These calculated values have been blurred a little, so none is exact.

Property: segregation energy per defect; system: a Σ5(210) grain boundary in Co with B in hole 1; approximate LDA (VASP) value: -2.59 eV.
Method: approximate r2SCAN (Ansatz, on a learned potential's structure, mesh ang: 48); property: segregation energy per defect; structure: a Σ13(134) Cu grain boundary with C at interstitial site 1 and C substituted at the tight site; value: about -1.4 eV.
According to approximate r2SCAN (Ansatz, on a learned potential's structure, mesh ang: 32), the segregation energy per defect for the Σ5(100) twist GB of Cu with its roomy lattice site vacant equals about -0.59 eV.
Based on approximate r2SCAN (Ansatz, on a learned potential's structure, mesh ang: 24, spin orbit: True), the segregation energy per defect for a Σ19(116) grain boundary in W with substitutional Cl at the loose site is estimated at about -3.2 eV.
Estimated segregation energy per defect for a Σ11(113) grain boundary in Co with N in hole 1, in a 2-fold cell (approximate r2SCAN (VASP)): about -0.51 eV.
We report the approximate r2SCAN (Ansatz, relaxing) segregation energy per defect for a Σ5(310) grain boundary in Cu with S in hole 1, in a 2-fold cell as about -0.32 eV.
At the approximate r2SCAN (VASP, on a learned potential's structure, coarse mesh) level, the segregation energy per defect for Σ9(221) Cu with S_Cu at the tight GB site is -0.41 eV.
Within the approximate r2SCAN approximation, the segregation energy per defect for a Σ9(221) boundary in molybdenum with carbon segregated to interstitial site 1 takes the value about -2.28 eV.
Estimated segregation energy per defect for a 2-fold supercell of the ruthenium (10-12) grain boundary co-doped with carbon (interstitial site 3) and boron (loose substitutional site) (approximate r2SCAN): about -0.25 eV.
The short answer is that the approximate HSE06 (VASP, on a learned potential's structure, coarse mesh) segregation energy per defect for the Cu Σ11(113) GB in a 3× cell co-doped with C (interstitial site 1 plus loose substitutional site) and S (tight substitutional site) is about -0.76 eV.
With the approximate r2SCAN functional, the segregation energy per defect for a Σ9(221) grain boundary in Rh with O in hole 1 works out to about -1.45 eV.
For the Ir Σ9(221) grain boundary with a vacancy at the loose site, the segregation energy per defect at the approximate r2SCAN (Ansatz, on a learned potential's structure, mesh ang: 24, spin orbit: True) level of theory is about -1.09 eV.
